Predictions of a model fitted to DFT for real and hypothetical materials (not simulated directly)

When KBaPuO5 (space group C2/c, monoclinic) is calculated with ML-r2SCAN+U, the predicted minimum direct band gap is 1.98 eV.
When a Ba2ScO4(100) slab (space group Pnma, orthorhombic) is calculated with ML-r2SCAN+U, the occupied surface-state energy relative to the VBM is 0.232 eV.
When PtZn2 (space group Fm-3m, cubic) is calculated with ML-r²SCAN, the volume-specific absorption cross-section σ_abs/V of a small sphere in H₂O (700–1350 nm) is 2.54 μm²/μm³.
We ran ML-r²SCAN on Mg9In2Y (space group P42/mmc, tetragonal) and found that its reflectivity at 650 nm is 76.6 %.